an ML model of an optimally tuned hybrid with spin-orbit coupling gives tetragonal Ag2 Mg1 Si1 Te4 (space group I4̄, No. 82) a predicted band gap of 1.97 eV.

ML-r2SCAN+rVV10 with HSE06 band edges gives a Fm3̄m Ca(110) contact on P2₁ Te₂O₅(001) (remark: this method failed a lab check) an electron barrier of 0.24 eV.

ML-HSE predicts that monoclinic Ag3 La1 O12 Os2 Si2 (space group C2, No. 5) has a formation energy of -1.65 eV/atom.

ML-r2SCAN+rVV10 gives P6₃/mcm Ti₅Si₃(0001) covered by P6₃/mmc PtSn(101̄0) (remark: this method failed a lab check) a work of separation of 2.98 J/m².

ML-r2SCAN+rVV10 gives amorphous Hf40Si28Ca22Mo10 oxide (remark: a learned potential made the glass) a density of 5.59 g/cm³.

ML-r2SCAN+rVV10 predicts that the (103) face of tetragonal germanium monoxide (GeO) (space group P4/nmm, No. 129) has a surface energy of 0.42 J/m2.

ML-HSE predicts that a substitutional O impurity at the S site in monoclinic Au6 Ga4 In8 S12 Te9 (space group C2, No. 5) (remark: further charges may be stable) has a transition level above valence band (0/-1) of 1.36 eV.

ML-r2SCAN+rVV10 with HSE06 band edges predicts that a Fm3̄m BaO(100)/I4₁/a BaWO₄(112) heterostructure has a valence offset (film less substrate) of 2.98 eV.

ML-r²SCAN predicts that orthorhombic Br3 F32 Fr2 K8(021) surface (space group Pmna, No. 53) has an ionization potential of 7.63 eV.

ML-r²SCAN gives Cs2CdV2O6Cl2 (space group Cm) a static dielectric constant of 8.9.

an ML model of the study of adsorption in HSE06 (starting from r2SCAN's structures) predicts that monoclinic Ir3 Si2 Y1(401) surface (space group C2/m, No. 12) has an adsorption energy of H by HSE06 of -1.00 eV.

ML-r²SCAN predicts that the (03-2) surface of Ag5Zn2In2 (space group P-1) has a surface energy of 0.70 J/m2.

an ML model of a dielectric-dependent hybrid+SOC predicts that the interface of SrGeO₃ with SrTiO₃ grown on LaInO₃(001) (remark: this method failed a lab check) has an electron barrier from the first layer into the second of 1.31 eV.

ML-HSE06+SOC gives the interface of CdS₀.₈₇₅Se₀.₁₂₅ with In₀.₈₁₂₅Al₀.₁₈₇₅As₀.₁₂₅P₀.₈₇₅ grown on In₀.₆₂₅Al₀.₃₇₅As(001) (remark: this method failed a lab check) an electron barrier from the first layer into the second of 0.41 eV.

ML-r²SCAN gives a dilute S solute in Sn (space group I41/amd) a heat of solution from its element of 0.02 eV.

ML-r2SCAN+rVV10 predicts that monoclinic Ag1 S16 Ta7(001) surface (space group Cm, No. 8) has a surface energy of 0.22 J/m2.

ML-r²SCAN predicts that tetragonal As2 Ba1 V2(210) surface (space group I4/mmm, No. 139) has an adsorption energy of O by r2SCAN of -1.88 eV.

ML-r2SCAN+rVV10 predicts that AgZnGaS3 (space group C222) (at 300 K) has an isotopically pure lattice thermal conductivity of 2.20 W/(m K).

ML-r2SCAN with HSE06 band edges gives Si on N's site in TaNb2N5 (space group Cmc21) (remark: further charges may be stable) a transition level above valence band (+1/0) of 1.91 eV.

ML-HSE gives trigonal Bi1 Cu1 Ra1 S3(101̄4) surface (space group P3̄c1, No. 165) (from the bulk band edges) an ionization potential of 4.46 eV.

ML-r2SCAN+U gives NaNb2FeAg2O8 (space group P21) (remark: without LO-TO splitting) a highest zone-center phonon of 837 cm-1.

ML-r2SCAN+rVV10 gives the Ce(001)/RuO₂(110) interface (remark: this method failed a lab check) a work of separation of 5.15 J/m².

ML-r²SCAN predicts that tetragonal Hf1 In12 Nb2 Ti1 (space group I4/mmm, No. 139) has a shear modulus of 47.6 GPa.

ML-r2SCAN+rVV10 predicts that a-Ge₀.₁₉P₀.₁Te₀.₇₁ (remark: a learned potential made the glass) has a density of 5.27 g/cm³.